Calculated results with some random noise added

crystal & symmetry & system & theory & remark & result \\
\hline
elemental silicon-I & - & pair made of substitutional S and substitutional Sn (S$_\text{Si}$–Sn$_\text{Si}$) & approximate HSE06 hybrid DFT & - & donor level (0/+) below E$_c$ 0.56 eV \\
baddeleyite (zirconium(IV) oxide) & - & pair made of a Cl atom occupying an O lattice site and a Hf atom occupying a Zr lattice site (Cl$_\text{O}$–Hf$_\text{Zr}$) & approximate HSE06 hybrid DFT & - & donor level (0/+) below E$_c$ 0.25 eV \\
zincite (zinc monoxide) & - & pair made of a Na atom occupying a Zn lattice site and a Zn-site vacancy (Na$_\text{Zn}$–V$_\text{Zn}$) & approximate HSE06 hybrid DFT & - & triple acceptor level (3−/2−) below E$_c$ 0.98 eV \\
hexagonal lanthanum sesquioxide & P-3m1 & Al atom occupying a La lattice site (Al$_\text{La}$) & approximate HSE06 hybrid DFT & - & donor level (0/+) below E$_c$ 3.63 eV \\
alpha-quartz SiO2 & P3221 & C on Si's site next to interstitial K & approximate HSE06 hybrid DFT & the host may rearrange around C_Si–K_i(-1) & acceptor level (−/0) below E$_c$ 2.36 eV \\
cubic yttrium sesquioxide & Ia-3 & pair made of an Al atom occupying an Y lattice site and a Ge atom occupying an Y lattice site (Al$_\text{Y}$–Ge$_\text{Y}$) & approximate HSE06 hybrid DFT & - & transition level (−/+) below E$_c$ 1.93 eV \\
B3 aluminium arsenide & - & pair made of an O atom occupying an As lattice site and an As-site vacancy (O$_\text{As}$–V$_\text{As}$) & approximate HSE06 hybrid DFT & the host may rearrange around O_As–v_As(0); the host may rearrange around O_As–v_As(-1); O_As–v_As can rearrange into a lower defect & acceptor level (−/0) below E$_c$ -0.23 eV \\
HfO2 & Pca21 & C on O's site next to Y on Hf's site & approximate HSE06 hybrid DFT & the host may rearrange around C_O–Y_Hf(+3) & transition level (+/3+) below E$_c$ 3.04 eV \\
alpha-quartz germanium(IV) oxide & - & pair made of an Al atom occupying a Ge lattice site and a Si atom occupying a Ge lattice site (Al$_\text{Ge}$–Si$_\text{Ge}$) & approximate HSE06 hybrid DFT & - & acceptor level (−/0) below E$_c$ 4.26 eV \\
sapphire (aluminum(III) oxide) & - & pair made of a C atom occupying an O lattice site and a Ge atom occupying an Al lattice site (C$_\text{O}$–Ge$_\text{Al}$) & approximate HSE06 hybrid DFT & C_O–Ge_Al(-3) has rearranged away from the named sites & transition level (3−/−) below E$_c$ 1.9 eV \\
cubic boron monoarsenide & - & pair made of a B-site vacancy and a H interstitial (V$_\text{B}$–H$_\text{i}$) & approximate HSE06 hybrid DFT & - & double acceptor level (2−/−) below E$_c$ 0.67 eV \\
α-germanium & - & Si-vacancy complex (Si$_\text{Ge}$–V$_\text{Ge}$) & approximate HSE06 hybrid DFT & - & double acceptor level (2−/−) below E$_c$ 0.23 eV \\